{"compound": "Al(111)/ZnSiAs₂(100) contact", "method": "ML-r²SCAN+rVV10 with HSE06 band edges", "remark": "this method failed a lab check", "n-SBH [eV]": 1.15}
{"compound": "HfSi(001)/tetragonal PbTiO₃(100) contact", "method": "ML-r²SCAN+rVV10 with HSE06 band edges", "remark": "this method failed a lab check", "n-SBH [eV]": 0.31}